ML estimates for possibly hypothetical materials.

ML-HSE06 hybrid DFT run on CdGa2Te4 (cadmium gallium telluride) (space group No. 11) finished: electronic permittivity = 8.4
ML-GW (G₀W₀@r²SCAN) run on CrBi2O6 (space group No. 3) finished: predicted band gap = 2.42 eV
ML-HSE06 hybrid DFT run on In3Cr3BaS6O4 (space group No. 59) finished: electronic permittivity = 6.10
ML-r2SCAN meta-GGA run on Cu4KAsS4 (space group No. 4) finished: mean linear thermal expansion at 300 K = 18.8 ppm/K